Machine-learning estimates, not calculations

{"compound": "cubic ScPd3(100) on cubic CdS(100)", "method": "surrogate r2SCAN+rVV10", "remark": "this method failed a lab check: work of separation", "work of separation [J/m2]": 2.49}
{"compound": "hexagonal Ru2B3(10-11) on fcc Rh(100)", "method": "surrogate r2SCAN+rVV10", "work of separation [J/m2]": 5.22}
{"compound": "orthorhombic Si2N2O(110) on orthorhombic Ca2Sn(001)", "method": "surrogate r2SCAN+rVV10", "work of separation [J/m2]": 1.62}
{"compound": "Fm-3m Pt(110) on P42/mnm RuO2(110)", "method": "surrogate r2SCAN+rVV10", "work of separation [J/m2]": 1.96}